Estimated by a model fitted to DFT

Pd$_4$S(100)/LaCd(110) / surrogate r2SCAN+rVV10 / work of separation: 3.52 J/m²
P63/mmc Tb(0001) on P63/mmc GaS(0001) / surrogate r2SCAN+rVV10 (remark: this method failed a lab check: work of separation) / work of separation: 2.43 J/m²
SrTl(110)/GaAs(110) / surrogate r2SCAN+rVV10 (remark: this method failed a lab check: work of separation) / work of separation: 1.32 J/m²
K$_2$MgH$_4$(001)/BaS(100) / surrogate r2SCAN+rVV10 / work of separation: 0.27 J/m²
PtGe(001)/TiO$_2$(112) (I4$_1$/amd) / surrogate r2SCAN+rVV10 (remark: this method failed a lab check: work of separation) / work of separation: 0.57 J/m²
NiGe(011)/AlInN$_2$(110) [wurtzite (10-10)] / surrogate r2SCAN+rVV10 (remark: this method failed a lab check: work of separation) / work of separation: 2.31 J/m²
Co$_2$FeAl(111)/Mo$_2$C(101) / surrogate r2SCAN+rVV10 / work of separation: 4.87 J/m²
InP(110)/Xe(100) / surrogate r2SCAN+rVV10 / work of separation: 0.14 J/m²
TaN(10-10) (P-62m)/MgNb$_2$O$_6$(100) / surrogate r2SCAN+rVV10 (remark: this method failed a lab check: work of separation) / work of separation: 2.79 J/m²
TbHg(100)/HfN(100) / surrogate r2SCAN+rVV10 / work of separation: 2.42 J/m²
Co$_2$MnSi(111)/BaCu$_2$O$_2$(001) / surrogate r2SCAN+rVV10 (remark: this method failed a lab check: work of separation) / work of separation: 1.9 J/m²
CuAl$_2$(211)/Th$_3$P$_4$(110) / surrogate r2SCAN+rVV10 (remark: this method failed a lab check: work of separation) / work of separation: 1.89 J/m²
TiGa$_3$(001)/CoPt(100) / surrogate r2SCAN+rVV10 / work of separation: 4.27 J/m²
Pt(100)/NbB(111) / surrogate r2SCAN+rVV10 / work of separation: 5.67 J/m²
Pd(001) on MgTiO3(10−14) (ilmenite structure) / surrogate r2SCAN+rVV10 (remark: this method failed a lab check: a work of adhesion's change between two substrates) / work of separation: 1.12 J/m²
AlF$_3$(0001)/CdAs$_2$(100) / surrogate r2SCAN+rVV10 / work of separation: 0.79 J/m²
Bi$_2$Se$_3$(0001)/InOF(101) / surrogate r2SCAN+rVV10 / work of separation: 0.26 J/m²
TiSi(210)/OsAl$_2$(001) / surrogate r2SCAN+rVV10 (remark: this method failed a lab check: work of separation) / work of separation: 2.38 J/m²
Hf(10-10)/Nb$_5$Se$_4$(100) / surrogate r2SCAN+rVV10 / work of separation: 1.84 J/m²
AgCuS(010)/Ca$_3$WO$_6$(001) / surrogate r2SCAN+rVV10 / work of separation: 0.86 J/m²
TiSe$_2$(0001)/BaS$_3$(100) / surrogate r2SCAN+rVV10 (remark: this method failed a lab check: work of separation) / work of separation: 0.28 J/m²
P4/mmm MnPt(001) on Cmcm LaRh(010) / surrogate r2SCAN+rVV10 / work of separation: 2.89 J/m²
I41/amd WB(001) on Fm-3m PaN(100) / surrogate r2SCAN+rVV10 / work of separation: 2.95 J/m²
PrOI(001)/AlGaN$_2$(100) [wurtzite (11-20)] / surrogate r2SCAN+rVV10 / work of separation: 0.27 J/m²